Neither calculated nor measured, every value below is a machine-learned model's estimate of what the named method would find. Some random noise has been added.

The ML-DFT (r2SCAN) functional places the interfacial segregation energy for the SiN0.52O1.22/Si(001) interface with an extra Zn atom between lattice sites (remark: an idealized interface; a learned potential made the glass) at -1.06 eV.
Property: bulk-to-interface segregation energy; system: an interface between Rh and Si(001) containing the Cu interstitial (remark: an idealized interface); ML-DFT (r2SCAN) value: -1.3 eV.
Estimated segregation energy (negative when the best interface site is more stable than a site inside the semiconductor) for the Zr interstitial at the Ge(001) face beneath a layer of W (bcc) (remark: an idealized interface) (ML-DFT (r2SCAN)): -2.6 eV.
The dopant segregation energy (positive if the dopant prefers the semiconductor interior to every interface site) that ML-DFT (r2SCAN) assigns to the Al_Si substitutional defect at the interface of Si(111) with an overlayer of Sr (remark: an idealized interface) is -1.5 eV.
In the ML-DFT (r2SCAN) description of interstitial vanadium at the Si(110) face beneath a layer of YZn3 (relaxed from COD 2106397) (remark: an idealized interface), the dopant segregation energy (best interface site relative to the semiconductor interior, negative if the interface is preferred) is -1.5 eV.
Method: ML-DFT (r2SCAN); property: segregation energy per atom (most stable interface position minus a position inside the semiconductor); structure: Se substituting for Ge located at the Ge(111)/Gd5Si3 boundary (remark: an idealized interface); value: about -4.95 eV.
For the best-site segregation energy (interface minus semiconductor interior) of a single Ga atom replacing Si at the interface that Si(111) forms with W5Si3 (remark: an idealized interface), ML-DFT (r2SCAN) yields -0.8 eV.
